Estimates, from a fitted model

Columns: ML-estimated lattice constant a [Å]; ML-estimated room-temperature thermal conductivity [W/(cm K)]
Co1.9Cr0.1FeGe (Fm-3m): 5.890 0.431
Al2Cd3S12Si3 (Ia-3d): 9.48 0.0118
Zr0.04Nb0.96FeSb (F-43m): 6.057 0.113
Ba0.81Be0.19Se (I-42m): 8.55 0.0127
CaZn3Ru4O12 (Im-3): 8.12 0.0304
PbC8O6 (P31m): 10.27 0.0346
P2Rh2Yb (I4/mmm): 4.007 0.168
Ta21S8 (I4/m): 9.65 0.0271